Machine-learning estimates, not calculations

Si-I, As on Si's site next to interstitial Cu
functional: estimated HSE06
remark: shallow levels aren't counted
energy of the +2/+1 transition below the conduction band bottom: 0.57 eV

cubic Sc2O3 (space group Ia-3), Si atom occupying a Sc site beside Be at a Sc site
functional: estimated HSE06
remark: shallow levels aren't counted
0/-2 thermodynamic level below the CBM: 0.58 eV